Q: What does ML-r2SCAN and r2SCAN+rVV10 give for monoclinic Ba7Mg2GaAs4P3 (#4)?
A: The static dielectric constant is 18.

Task: estimate the ML-DFT (r2SCAN) result for Y2Lu2Al3Ru3 (Pmm2).
Answer: estimated electronic band gap 0.0 eV